Rb₂GeBr₄ (Pnma) by ML-r2SCAN -> high-frequency dielectric constant ε∞ (r2SCAN) 3.1
H₁₈C₁₉I₂O₅ (C2/m) by ML-r2SCAN+rVV10 -> formation energy per atom -0.2 eV per atom
magnesium zinc sulfide Mg₃Zn₂S₅ (Pbam), (001) surface plane, from the bulk band edges by ML-r2SCAN -> VBM depth below vacuum 6.4 eV
YRh₂ on AlSb (001) by ML-r2SCAN -> interface energy per unit area 0.1 J/m^2
LaTi4Ga7Se4O16 (I4/mmm) by ML-r2SCAN -> εs 25
rubidium tantalum oxide Rb₃TaO₄ (Pnma), Ta_Rb + Rb_Ta antisite pair, charge: 0 by ML-r2SCAN -> total energy change on exchanging the positions of two nearby atoms 5.5 eV
Na₃₀H₂₄Cl₂CuN₄O₂ (P-1) by ML-r2SCAN+rVV10 -> formation energy per atom -0.5 eV per atom
calcium lead magnesium telluride CaPbMg₁₄Te₁₆ (P-4m2), temperature: 300 by ML-r2SCAN -> Tr(κL)/3 of the isotopically pure material at 300 K (BTE, r2SCAN functional) 4 W/(m K)
cesium calcium telluride Cs₂CaTe₂ (Ibam), cesium vacancy migration, ion charge: 3, path: the easiest by ML-HSE06 on a learned potential's paths -> activation energy for migration 0.3 eV
amorphous strontium scandium oxynitride (Sc/(Sr+Sc) = 0.48, N/(N+O) = 0.5) by ML-r2SCAN with HSE06's shift (remark: a learned potential made the glass; this method failed a lab check) -> predicted Tauc band gap 2.8 eV
Ag-Ga-Sn compound Ag₃Ga₄Sn₂ (P-1) by ML-r2SCAN -> plasma energy ħω_p 6.3 eV
Ir₃Mo₁₀Cr₆Mn₃C₃N₈ (Cmcm) by ML-r2SCAN -> G-modulus 157 GPa
Pb₃Cu₆NbKO₉ (P-1), (01-1) surface plane by ML-r2SCAN -> r2SCAN Ead(CO) -0.9 eV
interface of InAs with AlₓGa₁₋ₓSb (x = 0.0625), (001) orientation, at the in-plane lattice constant of AlAs₀.₄₃₇₅Sb₀.₅₆₂₅ by ML-HSE06 + SOC (remark: this method failed a lab check) -> conduction-band offset (Al₀.₀₆₂₅Ga₀.₉₃₇₅Sb minus InAs) 1.0 eV
SmBa₂AsO₆ (R-3) by ML-r2SCAN -> effective hole mass 2.9 m_e
Pd-Ag-Hg compound Pd₂AgHg (Amm2), (110) surface plane by ML-r2SCAN -> γ_surf 1.1 J/m^2
Au₃Cu on Si (001) by ML-r2SCAN with HSE06 band edges (remark: this method failed a lab check) -> n-type Schottky barrier 0.6 eV
a-Zr₀.₅₁Ti₀.₃₈Al₀.₁₁O₁.₉₄ by ML-r2SCAN with HSE06's shift (remark: a learned potential made the glass; this method failed a lab check) -> predicted Tauc band gap 4.3 eV
CuAgSr₂S₂F₂ (P-1) by ML-r2SCAN+U+rVV10 -> bulk modulus 68 GPa
YAP (AlYO₃), neutral aluminum-site vacancy (VAl), at the Al-rich extreme by ML-r2SCAN -> formation energy E_f 13.3 eV
hafnium molybdenum boride Hf₁₈Mo₈B₃ (C2/m) by ML-r2SCAN -> predicted energy gap 0.0 eV
lithium cobalt chloride Li₆CoCl₈ (Fm-3m) by ML-HSE06 -> predicted energy gap 4.3 eV
barium fluoride BaF₄ (C2/m) by ML-r2SCAN -> CBM effective mass 6 m_e
indium scandium nitride InScN₂ (R-3m) by ML-r2SCANh -> electronic contribution to the dielectric constant 7.5
interface of In₀.₁₂₅Al₀.₅Ga₀.₃₇₅N with In₀.₀₆₂₅Al₀.₈₁₂₅Ga₀.₁₂₅N, (0001) orientation, at the in-plane lattice constant of AlN by ML-HSE06 + SOC (remark: this method failed a lab check) -> conduction-band offset (In₀.₀₆₂₅Al₀.₈₁₂₅Ga₀.₁₂₅N minus In₀.₁₂₅Al₀.₅Ga₀.₃₇₅N) 0.7 eV
interface of Zn₀.₈₇₅Cd₀.₁₂₅S₀.₆₂₅Te₀.₃₇₅ with AlₓGa₁₋ₓAs (x = 0.5625), (001) orientation, at the in-plane lattice constant of GaAs by ML-HSE06 + SOC (remark: this method failed a lab check) -> conduction-band offset (Al₀.₅₆₂₅Ga₀.₄₃₇₅As minus Zn₀.₈₇₅Cd₀.₁₂₅S₀.₆₂₅Te₀.₃₇₅) 0.3 eV
InP/ZnTe on ZnTe(001) by ML-HSE06 + SOC (remark: this method failed a lab check) -> conduction-band offset (ZnTe minus InP) 1.1 eV
technetium carbide TcC (Fm-3m) by ML-r2SCAN -> electrical resistivity at 300 K 16 μΩ-cm
potassium telluride K₂Te (I-42d), (100) surface plane by ML-r2SCAN+rVV10 -> γ_surf 0.3 J/m^2
Cu₂PO₅Li (P2₁/c), temperature: 300 K by ML-r2SCAN -> isotopically pure lattice thermal conductivity 2.0 W/(m K)
SiSe₂ (Pna2₁), (320) surface plane, from the bulk band edges by ML-HSE06 -> VBM depth below vacuum 6.9 eV
Ba8Bi15PO48 (P312) by ML-r2SCAN -> CBM effective mass 0.6 m_e